Estimated by a model fitted to DFT

We ran surrogate hybrid DFT (HSE06) on a B-for-In substitution adjacent to an Ag-for-In substitution (BIn–AgIn) in zinc-blende InP (space group F-43m) and found that its E_bind (positive = bound) for (Ag(In)–B(In))⁻¹ from Ag(In)⁻¹ + B(In)⁰ is 0.15 eV.

When Lu hopping between interstitial positions in wurtzite GaN (charge state +3) is calculated with ML-estimated hybrid DFT (HSE06), the migration barrier is 1.53 eV.